## Mn (manganese) (No. 217), dilute Ti impurity
ML-DFT (r2SCAN) results
solution energy relative to the elemental solute: -0.53 eV

## HfO(IO3)2 (No. 36), T = 300 K
ML-r2SCAN+rVV10 results
lattice contribution to thermal conductivity in the isotopically pure limit: 2.15 W m-1 K-1

## YRh2Al (No. 139)
ML-DFT (r2SCAN) results
ħω_p: 3.41 eV

## K2CaZrSe4(100) slab (No. 38)
ML-DFT (r2SCAN) results
E_surf: 0.31 J/m^2

## largely disordered CrTl on amorphous Al2O3 with 4.5 O/nm² between them
ML-DFT (r2SCAN) results
remark: a learned potential made the glass
unrelaxed Wad: 1.73 J/m^2

## Pd(001)/TiN(110) (rock salt type) interface
ML-r2SCAN+rVV10 results
remark: this method failed a lab check
W_sep: 3.56 J/m^2

## Mn2Fe3In4(10-12) slab (No. 164)
ML-DFT (r2SCAN) results
workfunction: 4.28 eV

## Sr3La(CN2)2F5 (No. 8), F diffusing interstitially, ion charge: -1, path: the easiest
ML-HSE06 on a learned potential's paths results
barrier height for migration: 0.33 eV

## Y4ZnCr3O12 (P-1)
ML-PBEsol+U results
static dielectric constant: 22.3

## Zn3CuSi2Ni2 (No. 119)
ML-DFT (r2SCAN) results
electrical resistivity at 300 K: 9.6 μΩ-cm

## a-Al0.6Si0.4O1.22N0.32
an ML model of a learned potential results
density ρ: 2.78 g cm⁻³

## Mn5V3O16 (No. 8)
ML-r2SCAN+U results
bulk modulus B0: 100 GPa

## La2TiMoO8 (No. 82)
ML-DFT (r2SCAN) results
conduction-band effective mass: 4.4 m0

## Ag2HgCd2(001) slab (No. 139)
ML-RPBE results
energy of sulfur adsorption with the revised Perdew–Burke–Ernzerhof (RPBE) functional: 0.03 eV

## SnSbAsS (P42/mcm), (101) surface
ML-r2SCAN+rVV10 results
E_surf: 0.34 J/m^2

## SiGe(100) covered by IrTe2
ML-r2SCAN with HSE06 band edges results
remark: this method failed a lab check
electron injection barrier: 0.76 eV